| formula | functional | remark | work of separation [J m-2] |
|---|---|---|---|
| Cu(001) on top of Mo-terminated Mo2B(001) | ML-r2SCAN+rVV10 | this method failed a lab check | 4.14 |
| TiAl(101) on top of SrO-terminated SrTiO3(001) | ML-r2SCAN+rVV10 | this method failed a lab check | 1.17 |
| Pd(001) on TaN-ended Ta2N(11−21) (ε-Fe2N structure) | ML-r2SCAN+rVV10 | this method failed a lab check | 4.62 |
| CuZn(110) on top of B-terminated W2B(001) | ML-r2SCAN+rVV10 | this method failed a lab check | 3.15 |
| Rh(001) on N-ended Ta2N(0001) (ε-Fe2N structure) | ML-r2SCAN+rVV10 | this method failed a lab check | 3.18 |
| Cu3Au(111) on top of B-terminated TiB2(0001) | ML-r2SCAN+rVV10 | this method failed a lab check | 3.57 |
| CuPd(110) on SiC(11−20) (4H structure) | ML-r2SCAN+rVV10 | this method failed a lab check | 2.99 |
| Pb(111) on top of Pt2Si(100) | ML-r2SCAN+rVV10 | this method failed a lab check | 1.79 |
| Y(0001) on top of Pt2Si(112) | ML-r2SCAN+rVV10 | this method failed a lab check | 3.90 |
| Mo(110) on SiC(110) (zinc blende structure) | ML-r2SCAN+rVV10 | this method failed a lab check | 4.13 |
| Fe(110) on top of YAlO3(100) | ML-r2SCAN+rVV10 | this method failed a lab check | 1.74 |
| Pt3Sn(111) on top of Ta-terminated tungsten carbide-structured TaN(10−11) | ML-r2SCAN+rVV10 | this method failed a lab check | 4.42 |
| Ga(010) on Y2SiO5(001) (X2 oxyorthosilicate structure) | ML-r2SCAN+rVV10 | this method failed a lab check | 0.89 |
| Cd(0001) on top of Ti-terminated Ti5Si3(10−11) | ML-r2SCAN+rVV10 | this method failed a lab check | 2.18 |
| Y(0001) on SrO-ended SrTiO3(001) (cubic perovskite structure) | ML-r2SCAN+rVV10 | this method failed a lab check | 1.63 |
| Na(110) on top of Ti5Si3(10−10) | ML-r2SCAN+rVV10 | this method failed a lab check | 1.22 |